a film of amorphous P0.8Sc0.2O2.3 on 4H-SiC was studied in ML-r2SCAN with hybrid band edges (remark: a learned potential made the glass; this method failed a lab check), where its conduction band offset Ec(P0.8Sc0.2O2.3) − Ec(4H-SiC) equals 4.20 eV.

Within ML-r2SCAN+rVV10, phosphoryl fluoride(011) surface in P21/c, No. 14 is found to have a surface energy of 0.12 J/m^2.